Estimates for ideal, clean interfaces

| Formula | Theory | Remark | Result |
|---|---|---|---|
| rhombohedral MnTiO3(0001)/hexagonal Li3As(10-10) interface | ML-r2SCAN+rVV10 | - | work of interfacial separation 1.2 J/m2 |
| K(110)/CaF2(110) interface | ML-r2SCAN+rVV10 | this method failed a lab check: a work of adhesion's change between two substrates | work of separation (WoS) 0.4 J/m2 |
| tetragonal NbAs(103)/tetragonal LaCuOS(001) interface | ML-r2SCAN+rVV10 | this method failed a lab check: work of separation | work of interfacial separation 1.4 J/m2 |
| orthorhombic MoP2(010)/rutile IrO2(110) interface | ML-r2SCAN+rVV10 | - | work of interfacial separation 2.3 J/m2 |
| hexagonal La10Si8O3(10-10)/TiO2(101) [P4_2/mnm] interface | ML-r2SCAN+rVV10 | this method failed a lab check: work of separation | work of interfacial separation 1.7 J/m2 |
| Pbam Y4C5(100) on P6/mmm NbAu2(11-20) | ML-r2SCAN+rVV10 | - | work of interfacial separation 2.1 J/m2 |
| η′-Cu6Sn5(001)/tetragonal ZnGa2Se4(100) interface | ML-r2SCAN+rVV10 | this method failed a lab check: work of separation | work of interfacial separation 0.7 J/m2 |
| tetragonal CoPt(101)/monoclinic LaNbO4(22-1) interface | ML-r2SCAN+rVV10 | this method failed a lab check: work of separation | work of interfacial separation 1.1 J/m2 |
| α-Pt2Si(100)/cubic BaSnO3(100) interface | ML-r2SCAN+rVV10 | this method failed a lab check: work of separation | work of interfacial separation 1.7 J/m2 |
| bcc W(100)/stannite Cu2CdGeTe4(001) interface | ML-r2SCAN+rVV10 | this method failed a lab check: work of separation | work of interfacial separation 2.9 J/m2 |
| cubic GeTe(100)/cubic CdSe(110) interface | ML-r2SCAN+rVV10 | - | work of interfacial separation 0.5 J/m2 |
| fcc Pd(110)/antifluorite K2Te(110) interface | ML-r2SCAN+rVV10 | this method failed a lab check: work of separation | work of interfacial separation 1.2 J/m2 |